Surrogate-model predictions

Task: estimate the surrogate HSE06 result for substitutional silicon on the hafnium site complexed with substitutional scandium on the hafnium site in ferroelectric orthorhombic HfO2.
Answer: pair binding energy for Sc_{Hf}^{0} + Si_{Hf}^{+} → (Sc_{Hf}–Si_{Hf})^{+} (> 0 is attractive) 0.37 eV

Task: estimate the ML-predicted HSE06 result for F on O's site next to Sn on Al's site in alpha-Al2O3 (R-3c).
Answer: pair binding energy for F_{O}^{-} + Sn_{Al}^{-} → (F_{O}–Sn_{Al})^{2-} (> 0 is attractive) 1.99 eV

Task: estimate the ML-predicted HSE06 result for substitutional tin on the gallium site complexed with substitutional magnesium on the gallium site in InGaZnO4 (P2/m, No. 10) (alloy in an ordered configuration).
Answer: pair binding energy for Mg_{Ga}^{-} + Sn_{Ga}^{+} → (Mg_{Ga}–Sn_{Ga})^{0} (> 0 is attractive) 0.45 eV

Q: What does surrogate HSE06 give for a substitutional zinc impurity complexed with a substitutional boron impurity in diamond-cubic Ge (Fd-3m, No. 227)?
A: The pair binding energy for Fermi energy at the conduction band edge (> 0 is attractive) is -0.6 eV.

Task: estimate the ML-predicted HSE06 result for Be on Zr's site next to Re on Hf's site in HfZrO4 (Pc) (an ordered alloy).
Answer: pair binding energy for Be_{Zr}^{2-} + Re_{Hf}^{3-} → (Be_{Zr}–Re_{Hf})^{5-} (> 0 is attractive) -0.45 eV

Q: What does ML-predicted HSE06 give for substitutional titanium on the gallium site complexed with substitutional selenium on the nitrogen site in wurtzite GaN (P63mc, No. 186)?
A: The pair binding energy for Se_{N}^{+} + Ti_{Ga}^{0} → (Se_{N}–Ti_{Ga})^{+} (> 0 is attractive) is 0.31 eV.

Q: What does estimated HSE06 give for nitrogen at an interstitial site complexed with substitutional palladium on the silicon site in 4H-SiC?
A: The pair binding energy for Pd_{Si}^{0} + N_{i}^{+} → (Pd_{Si}–N_{i})^{+} (> 0 is attractive) is 1.34 eV.

Task: estimate the ML-HSE06 result for substitutional tungsten on the tin site complexed with substitutional silicon on the tin site in alpha-SnO (P4/nmm, No. 129).
Answer: pair binding energy for neutral defects (> 0 is attractive) -0.02 eV

Q: What does ML-HSE06 give for substitutional yttrium on the indium site complexed with substitutional tungsten on the indium site in cubic In2O3?
A: The pair binding energy for neutral defects (> 0 is attractive) is 0.1 eV.

Q: What does ML-predicted HSE06 give for substitutional tin on the silicon site complexed with substitutional cadmium on the silicon site in zircon-type HfSiO4?
A: The pair binding energy for Cd_{Si}^{+} + Sn_{Si}^{+} → (Cd_{Si}–Sn_{Si})^{2+} (> 0 is attractive) is 0.05 eV.

Task: estimate the ML-estimated HSE06 result for potassium at an interstitial site complexed with substitutional oxygen on the sulfur site in molybdenite (MoS2) (P63/mmc, No. 194).
Answer: pair binding energy for O_{S}^{0} + K_{i}^{+} → (O_{S}–K_{i})^{+} (> 0 is attractive) 0.18 eV

Q: What does estimated HSE06 give for As on O's site next to interstitial Ni in hexagonal La2O3 (P-3m1)?
A: The pair binding energy for As_{O}^{-} + Ni_{i}^{+} → (As_{O}–Ni_{i})^{0} (> 0 is attractive) is 0.86 eV.

Q: What does surrogate HSE06 give for Cu on Ce's site next to K on Ce's site in ceria (CeO2) (Fm-3m)?
A: The pair binding energy for Cu_{Ce}^{0} + K_{Ce}^{0} → (Cu_{Ce}–K_{Ce})^{0} (> 0 is attractive) is 1.48 eV.

Q: What does ML-HSE06 give for hydrogen at an interstitial site complexed with substitutional iron on the aluminum site in wurtzite AlN (P63mc, No. 186)?
A: The pair binding energy for neutral defects (> 0 is attractive) is 2.35 eV.

Task: estimate the ML-HSE06 result for iron at an interstitial site complexed with a substitutional nitrogen impurity in diamond cubic Si (Fd-3m, No. 227).
Answer: pair binding energy for N_{Si}^{0} + Fe_{i}^{0} → (N_{Si}–Fe_{i})^{0} (> 0 is attractive) 1.31 eV

Q: What does ML-predicted HSE06 give for Ca on Sc's site next to a vacancy of O in cubic Sc2O3 (Ia-3)?
A: The pair binding energy for Ca_{Sc}^{-} + Vac_{O}^{2+} → (Ca_{Sc}–Vac_{O})^{+} (> 0 is attractive) is 0.82 eV.

Q: What does ML-estimated HSE06 give for potassium at an interstitial site complexed with potassium at an interstitial site in quartz (SiO2) (P3221, No. 154)?
A: The pair binding energy for K_{i}^{+} + K_{i}^{+} → (K_{i}–K_{i})^{2+} (> 0 is attractive) is -0.95 eV.

Q: What does ML-predicted HSE06 give for substitutional fluorine on the nitrogen site complexed with substitutional boron on the silicon site in Si2N2O (Cmc21, No. 36)?
A: The pair binding energy for B_{Si}^{-} + F_{N}^{0} → (B_{Si}–F_{N})^{-} (> 0 is attractive) is 0.73 eV.

Q: What does surrogate HSE06 give for hydrogen at an interstitial site complexed with substitutional carbon on the zirconium site in monoclinic ZrO2 (P21/c, No. 14)?
A: The pair binding energy for neutral defects (> 0 is attractive) is 2.3 eV.

Q: What does estimated HSE06 give for B on In's site next to Ta on In's site in zinc-blende InP (F-43m)?
A: The pair binding energy for Fermi energy at the valence band edge (> 0 is attractive) is 0.01 eV.

Q: What does estimated HSE06 give for nitrogen at an interstitial site complexed with a substitutional sulfur impurity in cubic diamond (C)?
A: The pair binding energy for Fermi energy at mid-gap (> 0 is attractive) is 3.43 eV.

Q: What does ML-HSE06 give for Ca on B's site next to O on N's site in h-BN (P63/mmc)?
A: The pair binding energy for Ca_{B}^{-} + O_{N}^{0} → (Ca_{B}–O_{N})^{-} (> 0 is attractive) is 3.06 eV.

Task: estimate the ML-HSE06 result for Fe on Si's site next to Ge on Si's site in beta-Si3N4 (P63/m).
Answer: pair binding energy for Fe_{Si}^{2-} + Ge_{Si}^{2-} → (Fe_{Si}–Ge_{Si})^{4-} (> 0 is attractive) -1.4 eV

Task: estimate the estimated HSE06 result for chlorine at an interstitial site complexed with substitutional sodium on the tungsten site in 2H-WS2 (P63/mmc, No. 194).
Answer: pair binding energy for neutral defects (> 0 is attractive) 2.58 eV

Q: What does ML-predicted HSE06 give for substitutional sodium on the yttrium site complexed with substitutional carbon on the oxygen site in C-type Y2O3?
A: The pair binding energy for Fermi energy at the conduction band edge (> 0 is attractive) is -1.75 eV.